Estimates, from a fitted model

Columns: ML-estimated highest phonon frequency [cm⁻¹]; ML-estimated thermal conductivity [W/m·K]; ML-estimated Debye θ [kelvin]; ML-estimated average atomic volume [Å³]; ML-estimated volume modulus [GPa]
BaSnO2: 549 1.99 239 20.1 51
Ni1.78Mg0.22Mo3O8: 823 5.4 447 10.72 164
C0.25O0.75: 1930 3.87 226 14.00 7.4
Sr2YFeO5: 683 4.02 432 14.46 116
Li12CN4Cl4: 1392 2.47 434 13.95 35.1
ZnBiTe: 170 1.75 155 29.8 32.2
Na2SnF6: 604 3.46 306 14.23 31.3
K4Sb2O5 (Cm, no. 8): 674 1.54 240 20.7 24.7
CaS2: 480 3.46 377 21.5 62
LiScC2O4: 1576 4.80 455 11.79 58
VFe1.1Bi0.03Sb0.97: 291 10.6 340 16.20 116
Sr2ZrWO6: 780 3.37 454 13.28 167
Rb2As: 178 0.73 151 38.1 18.0
NdIr3P: 362 10.2 266 16.44 205
SBr4: 414 0.98 116 32.7 8.6
Cu2LiCo(NbO)6: 619 9.1 435 12.13 202
C6Br6: 1342 2.70 168 21.3 12.1
FeRuO4: 736 12.2 559 10.36 211
Li2PtIn2: 369 50 231 17.41 73
BaCoSi2: 433 9.7 331 20.9 63
Ta8MnSn3O27: 919 2.98 443 12.16 192
Rb2NaSc0.98Ti0.02F6 (Fm-3m, no. 225): 510 1.89 350 16.02 40.5
CaSiGe2O7: 1037 3.22 534 11.67 129
RbVOF4 (Pnma, no. 62): 1030 1.03 226 15.79 17.7
Y2Cd3Ga6S15: 397 1.42 269 22.5 50.1
Ni3Pb2Se0.8S1.2: 323 3.94 200 18.07 68
Sr2PHO5: 2310 1.73 410 12.86 72
K10Mn3Cl16: 239 1.43 233 28.0 20.2
RbSb8: 178 4.20 144 34.7 21.5
Hg0.89Cd0.11Te: 152 0.90 138 33.6 43.5
Li2Mn3AlO8: 684 4.19 597 9.62 135
Ga4Si3 (R-3m, no. 166): 373 5.1 372 19.54 75